Estimates for ideal, clean interfaces

Calculations on Fd-3m LuRh2(100) on Fm-3m Cs2PtCl6(100) with ML-estimated r2SCAN+rVV10 (remark: this method failed a lab check: work of separation) yield a work of separation of 0.56 J/m².
With ML-estimated r2SCAN+rVV10, we obtain for a trigonal CaMg$_2$Sb$_2$(0001)/tetragonal barium tungstate (001) junction a work of separation of 0.69 J/m².
Calculations on a tetragonal iron platinum (101)/orthorhombic RuGa$_2$(001) junction with ML-estimated r2SCAN+rVV10 (remark: this method failed a lab check: work of separation) yield a work of separation of 3.86 J/m².
With ML-estimated r2SCAN+rVV10, we obtain for a rhombohedral molybdenum diboride (10$\bar{1}$4)/cubic tantalum carbide (100) junction a work of separation of 2.52 J/m².
With ML-estimated r2SCAN+rVV10, we obtain for an orthorhombic copper diselenide (101)/bcc cesium(100) junction a work of separation of 1.42 J/m².
With ML-estimated r2SCAN+rVV10, we obtain for a tetragonal Hf$_3$Si$_2$(110)/cubic potassium chloride (110) junction (remark: this method failed a lab check: work of separation) a work of separation of 0.69 J/m².
Calculations on a C11b TaNi$_2$(001)/tetragonal tribarium silicate (001) junction with ML-estimated r2SCAN+rVV10 (remark: this method failed a lab check: work of separation) yield a work of separation of 1.23 J/m².
With ML-estimated r2SCAN+rVV10, we obtain for a CrSi2-type niobium digermanide (0001)/cubic ruthenium aluminide (110) junction a work of separation of 4.16 J/m².
Calculations on the CuPd(110)/N-terminated tantalum nitride (0001) (tungsten carbide type) interface with ML-estimated r2SCAN+rVV10 (remark: this method has passed no lab check, and failed one on pairs that react) yield a work of separation of 2.56 J/m².
Calculations on P63/mmc Co(10-11) on P63/mmc NiSb(0001) with ML-estimated r2SCAN+rVV10 yield a work of separation of 3.38 J/m².
With ML-estimated r2SCAN+rVV10, we obtain for a MgCu2-type HfMo$_2$(100)/cubic copper tantalum sulfide (110) junction (remark: this method failed a lab check: work of separation) a work of separation of 2.55 J/m².
Calculations on P3121 BaZnO2(01-12) on Fd-3m ZnGa2O4(100) with ML-estimated r2SCAN+rVV10 yield a work of separation of 2.16 J/m².